Rough figures, taken from calculations and perturbed at random.

The entry for Zr on Y's site next to a vacancy of Y in cubic Y2O3 (Ia-3) records the approximate HSE06 binding energy E$_b$ for neutral defects (energy released on pairing) as about 3.2 eV.
Checked the approximate HSE06 binding energy E$_b$ for neutral defects (energy released on pairing) for Sn on Si's site next to interstitial O in alpha-quartz SiO2 (P3221) and got about -0.1 eV.
The binding energy E$_b$ for neutral defects (energy released on pairing) obtained with approximate HSE06 for a defect pair of substitutional Se and substitutional Sn in diamond cubic Si is about 0.0 eV.
Evaluating the binding energy E$_b$ for neutral defects (energy released on pairing) for a defect pair of Si substituting for As and an As vacancy in zincblende GaAs (F$\bar{4}$3m) (remark: v_As can rearrange into a lower defect) with approximate HSE06 gives about 1.57 eV.
The approximate HSE06 data give the binding energy E$_b$ for neutral defects (energy released on pairing) for a defect pair of Cl substituting for O and Si substituting for Ga in β-Ga$_2$O$_3$ as -1.1 eV.
Note that the approximate HSE06 binding energy E$_b$ for neutral defects (energy released on pairing) for a defect pair of an Y vacancy and H in an interstitial position in bixbyite Y$_2$O$_3$ is about 4.99 eV.
When a defect pair of Be substituting for Ga and Li in an interstitial position in cubic GaAs is treated with approximate HSE06, the binding energy E$_b$ for neutral defects (energy released on pairing) is 1.8 eV.
Estimated binding energy E$_b$ for neutral defects (energy released on pairing) for Li on Ga's site next to interstitial H in wurtzite GaN (P63mc) (approximate HSE06): about 4.2 eV.
